{"compound": "La3HgSe2", "space_group": "No. 71", "method": "ML-r2SCAN+rVV10", "ε″ (interband, 5 eV)": 6.67}
{"compound": "Ca6Al7O16F", "space_group": "I-42d", "method": "ML-r2SCAN shifted to the HSE06 gap", "n(0)": 1.591}
{"compound": "Fm-3m HfB12(111)/Pnma ZrPtGe(001) interface", "method": "ML-r2SCAN+rVV10", "junction contact potential [eV]": 1.29}
{"compound": "ordered ZnIn1.5Ga3.5", "space_group": "No. 10", "method": "ML-r2SCAN", "volume-normalised absorption cross-section of a small spherical particle in water over 400–700 nm [μm²/μm³]": 4.65}
{"compound": "ordered Sr0.5Ca0.5NiCd2", "space_group": "No. 38", "method": "ML-r2SCAN", "R at λ = 650 nm [%]": 59.4}
{"compound": "MgTi2O5", "space_group": "No. 12", "method": "ML-r2SCAN shifted to the HSE06 gap", "absorption coefficient at 589 nm from direct transitions [per μm]": 0.0}
{"compound": "MgO", "system": "platinum replacing magnesium", "method": "ML-r2SCAN with HSE06 band edges", "remark": "further charges may be stable", "E_CBM - E(+1/0) [eV]": 3.67}
{"compound": "Hf3Al6Zn3FeB2", "space_group": "No. 189", "method": "ML-r2SCAN", "ε″ (interband, 1 eV)": 36.1}
{"compound": "K2CaThS4", "space_group": "No. 10", "method": "ML-r2SCAN+rVV10 shifted to the HSE06 gap", "predicted E_onset − Eg [eV]": 0.540}
{"compound": "Sc2GeS", "space_group": "No. 166", "method": "ML-r2SCAN", "volume [Å^3/atom]": 19.6}
{"compound": "Sb2Po2S", "space_group": "No. 166", "method": "ML-r2SCAN+rVV10", "D(EF) [per eV per atom]": 0.0098}
{"compound": "ScSb3Te6", "space_group": "No. 166", "method": "ML-r2SCAN+rVV10", "predicted Eg^dir (with SOC) [eV]": 0.63}
{"compound": "Lu6PtZn5", "space_group": "No. 65", "method": "ML-r2SCAN", "bulk modulus [GPa]": 82}
{"compound": "Li2BaSiSe4", "space_group": "No. 164", "method": "ML-r2SCAN shifted to the HSE06 gap", "theoretical maximum power conversion efficiency of a 0.5 μm thick solar cell from direct absorption [%]": 1.2}
{"compound": "KMnF3", "space_group": "Pnma", "method": "ML-r2SCAN+U", "mdh* [m_e]": 22.1}
{"compound": "Ca15GaCu5Si3Se6", "space_group": "No. 156", "method": "ML-r2SCAN+rVV10", "R at λ = 633 nm [%]": 36.5}